compound & functional & remark & electron injection barrier [eV] \\
\hline
Y3Ge4 (001)/hexagonal BN (0001) interface & ML-r2SCAN+rVV10 with HSE06 band edges & this method failed a lab check & 1.3 \\
YAg (111)/Li2Se (111) interface & ML-r2SCAN+rVV10 with HSE06 band edges & this method failed a lab check & 0.7 \\
LaTe (100)/Bi2O3 (10-1) interface & ML-r2SCAN+rVV10 with HSE06 band edges & this method failed a lab check & 0.4 \\
TaIr3 (100)/Gd2O3 (110) interface & ML-r2SCAN+rVV10 with HSE06 band edges & this method failed a lab check; 4f levels left out & 1.5 \\
Fm-3m Al(110) on Fm-3m CaO(100), fit 2 & ML-r2SCAN+rVV10 with HSE06 band edges & this method failed a lab check & 1.4 \\
TiAl3 (112)/Sb2S3 (101) interface & ML-r2SCAN+rVV10 with HSE06 band edges & this method failed a lab check & 0.7 \\
Au (100)/γ-Ca3P2O8 (0001) interface & ML-r2SCAN+rVV10 with HSE06 band edges & this method failed a lab check & 5.5 \\
YB6 (110)/CuInSe2 (110) interface & ML-r2SCAN+rVV10 with HSE06 band edges & this method failed a lab check & -0.1 \\
fcc Co (100)/Rb2Se (111) interface, lattice match 2 & ML-r2SCAN+rVV10 with HSE06 band edges & this method failed a lab check & 0.6 \\
Tb (0001)/CaO2 (001) interface & ML-r2SCAN+rVV10 with HSE06 band edges & this method failed a lab check; 4f levels left out & 1.8 \\
SiTe2 (0001)/InGaP2 (100) [zincblende (110)] interface & ML-r2SCAN+rVV10 with HSE06 band edges & this method failed a lab check & 1.2 \\
Ta2C (0001)/SnO2 (100) interface & ML-r2SCAN+rVV10 with HSE06 band edges & this method failed a lab check & -0.5 \\
Pm-3m LaB6(111) on Pm-3m Ca3SnO(100), fit 2 & ML-r2SCAN+rVV10 with HSE06 band edges & this method failed a lab check & 0.8 \\
P4/mmm MnIr(110) on F-43m ZnS(110) & ML-r2SCAN+rVV10 with HSE06 band edges & this method failed a lab check & 1.2 \\
PdCoO2 (0001)/SnS2 (0001) interface & ML-r2SCAN+rVV10 with HSE06 band edges & this method failed a lab check & 0.5 \\
Im-3m W(110) on Pnma SrSnO3(010) & ML-r2SCAN+rVV10 with HSE06 band edges & this method failed a lab check & 0.2 \\
Ru (10-10)/NdPO4 (001) interface & ML-r2SCAN+rVV10 with HSE06 band edges & this method failed a lab check; 4f levels left out & 3.4 \\
Ir3Ge7 (110)/PtAs2 (100) interface & ML-r2SCAN+rVV10 with HSE06 band edges & this method failed a lab check & 0.3 \\
Pbcn W2C(010) on Pa-3 ZnSe2(100) & ML-r2SCAN+rVV10 with HSE06 band edges & this method failed a lab check & 1.3 \\
Ni2B (211)/SrCa2P4 (011) (Fddd) interface & ML-r2SCAN+rVV10 with HSE06 band edges & this method failed a lab check & 0.7 \\
Ta4AlC3 (0001)/B6P (10-11) interface & ML-r2SCAN+rVV10 with HSE06 band edges & this method failed a lab check & 1.2 \\
Fm-3m PtSn2(111) on Fm-3m Na2O(111) & ML-r2SCAN+rVV10 with HSE06 band edges & this method failed a lab check & 1.2 \\
Hf5Te4 (110)/ZnTe (110) interface & ML-r2SCAN+rVV10 with HSE06 band edges & this method failed a lab check & 0.9 \\
AuSn4 (010)/LaInO3 (100) interface & ML-r2SCAN+rVV10 with HSE06 band edges & this method failed a lab check & 1.2 \\